Estimates for ideal, clean interfaces

Calculations on Si (110) on a RbCl (110) substrate with ML-predicted r2SCAN+rVV10 yield a work of separation of 0.34 J/m².